Ba2YSbTe5 (space group #36), (101) facet
functional: ML-r2SCAN+rVV10
ionization energy: 4.68 eV

Ti5Mn2Ge3Cl30 (space group #146), (11-26) facet
functional: ML-r2SCAN+rVV10
ionization energy: 6.84 eV

lithium chromium gallium oxide LiCrGa2O4 (space group #164), (01-12) facet
functional: ML-r2SCAN
ionization energy: 4.33 eV

BiSc3(BO3)4 (space group #15), (11-1) facet
functional: ML-r2SCAN
ionization energy: 6.69 eV

cooperite (platinum(II) sulfide), (101) facet
functional: ML-r2SCAN+rVV10
ionization energy: 5.72 eV

potassium silver iron sulfide KAgFe2S4 (space group #7), (011) facet
functional: ML-r2SCAN
ionization energy: 4.98 eV

cesium phosphate (space group #198), (100) facet
functional: ML-r2SCAN
ionization energy: 3.59 eV

NaTeO2Cl (space group #11), (10-2) facet
functional: ML-r2SCAN
ionization energy: 6.63 eV